ML estimates (not first-principles results):

We ran ML-r2SCAN+U on CaV2O4 (space group Fd-3m) and found that its vibrational contribution to the free energy at 100 K is 65.3 meV per atom.